These calculated values have been blurred a little, so none is exact.

Here the binding energy of the complex (> 0 is attractive) for E_F at the CBM for the Hf-Hf pair (HfSi–HfSi) in low quartz (silicon(IV) oxide) is given by approximate HSE06 as about 0.28 eV.
Next is Ga on Al's site next to interstitial N in wurtzite AlN (P63mc), where approximate HSE06 puts the binding energy of the complex (> 0 is attractive) for E_F at the CBM at about 0.05 eV.
[approximate HSE06] The binding energy of the complex (> 0 is attractive) for (O_N–H_i)^{-4} formed from O_N^{-3} + H_i^{-1} for the O-H pair (O_N–H_i) in β-trisilicon tetranitride (remark: the host may rearrange around O_N–H_i(-4); some electrons of O_N–H_i(-4) may be the host's own; O_N–H_i(-4) may not be converged; the host may rearrange around O_N(-3); some electrons of O_N(-3) may be the host's own) is -0.44 eV.
Based on approximate r²SCAN, the binding energy of the complex (> 0 is attractive) for (Vac_C–Vac_C)^{-2} formed from Vac_C^{-1} + Vac_C^{-1} for the vacancy-vacancy pair (VC–VC) in 4H-carborundum (P63mc, #186) is estimated at about 1.99 eV.
Applied to the F-vacancy pair (FO–VO) in beta-gallia (C2/m, #12), approximate PBE0 gives the binding energy of the complex (> 0 is attractive) for (F_O–Vac_O)^{+1} formed from F_O^{+1} + Vac_O^{0} as about 0.4 eV.
The approximate PBE0 value of the binding energy of the complex (> 0 is attractive) for (B_N–Vac_N)^{+1} formed from B_N^{0} + Vac_N^{+1} for the B-vacancy pair (BN–VN) in hexagonal boron nitride is 1.05 eV.
With exchange and correlation described by approximate HSE06, the binding energy of the complex (> 0 is attractive) for (Al_Ga–Vac_Ga)^{-2} formed from Al_Ga^{0} + Vac_Ga^{-2} for the Al-vacancy pair (AlGa–VGa) in indium gallium zinc oxide (P2/m, #10, atomically ordered alloy) (remark: Al_Ga–v_Ga can rearrange into a lower defect; v_Ga(-2) can rearrange into a lower defect; v_Ga can rearrange into a lower defect) is -0.29 eV.
For the binding energy of the complex (> 0 is attractive) for E_F at midgap for N on O's site next to interstitial Cu in monoclinic HfO2 (P21/c), the approximate HSE06 value is 0.78 eV.
With the approximate HSE06 functional, the binding energy of the complex (> 0 is attractive) for E_F at the VBM for the Sn-vacancy pair (SnZn–VZn) in wurtzite zinc monoxide works out to about 0.40 eV.
The approximate HSE06 prediction for the binding energy of the complex (> 0 is attractive) for (Ca_Al–Vac_Al)^{0} formed from Ca_Al^{-1} + Vac_Al^{+1} of the Ca-vacancy pair (CaAl–VAl) in sapphire (aluminium oxide) (remark: Ca_Al–v_Al(0) can rearrange into a lower defect; Ca_Al–v_Al can rearrange into a lower defect; the host may rearrange around v_Al(+1); v_Al can rearrange into a lower defect) is 1.77 eV.
When the Hf-Li pair (HfAl–LiAl) in wurtzite aluminium nitride (P63mc, #186) is treated with approximate HSE06, the binding energy of the complex (> 0 is attractive) for (Hf_Al–Li_Al)^{+1} formed from Hf_Al^{+1} + Li_Al^{0} is 0.3 eV.
What does approximate HSE06 give for the binding energy of the complex (> 0 is attractive) for (C_Al–Ca_Al)^{-1} formed from C_Al^{0} + Ca_Al^{-1} of the C-Ca pair (CAl–CaAl) in alpha-aluminium oxide? about 0.96 eV.
Applied to the C-O pair (CSi–ON) in beta-trisilicon tetranitride (remark: some electrons of C_Si–O_N(-3) may be the host's own; the host may rearrange around O_N(-1)), approximate HSE06 gives the binding energy of the complex (> 0 is attractive) for (C_Si–O_N)^{-3} formed from C_Si^{-2} + O_N^{-1} as 1.9 eV.
System: the vacancy-H pair (Vac_O–H_i) in alpha-aluminium oxide; functional: approximate HSE06; binding energy of the complex (> 0 is attractive) for E_F at the VBM: -0.3 eV.
